Machine-learning estimates, not calculations

| Formula | Space group | System | Theory | Remark | Result |
|---|---|---|---|---|---|
| cubic BN | F-43m | Mg–C defect pair (MgB–CN) | ML-estimated DFT-HSE06 | shallow levels aren't counted | charge-state transition level (2+/+) referenced to the VBM 0.39 eV |
| diamond cubic Si | - | Fe–F defect pair (Feᵢ–Fᵢ) | estimated DFT-HSE06 | shallow levels aren't counted | charge-state transition level (2+/+) referenced to the VBM 0.1 eV |
| alpha-Al₂O₃ | R-3c | Zr–S defect pair (ZrAl–SO) | ML-estimated DFT-HSE06 | shallow levels aren't counted | charge-state transition level (3+/+) referenced to the VBM 1.31 eV |
| zircon-type HfSiO₄ | - | Mg–Be defect pair (MgSi–BeSi) | ML-DFT-HSE06 | shallow levels aren't counted | charge-state transition level (3−/4−) referenced to the VBM 2.96 eV |
| rock-salt MgO | - | Cl–B defect pair (ClO–BMg) | estimated DFT-HSE06 | shallow levels aren't counted | charge-state transition level (+/0) referenced to the VBM 5.55 eV |
| diamond (C) | - | H–Cl defect pair (Hᵢ–Clᵢ) | ML-predicted DFT-HSE06 | shallow levels aren't counted | charge-state transition level (2+/+) referenced to the VBM 0.02 eV |
| zinc-blende GaAs | F-43m | Cl on As's site next to F on As's site | ML-predicted DFT-HSE06 | shallow levels aren't counted | charge-state transition level (4+/2+) referenced to the VBM 0.04 eV |
| wurtzite AlN | - | Mn–Cl defect pair (MnAl–ClN) | surrogate DFT-HSE06 | shallow levels aren't counted | charge-state transition level (2+/+) referenced to the VBM 1.14 eV |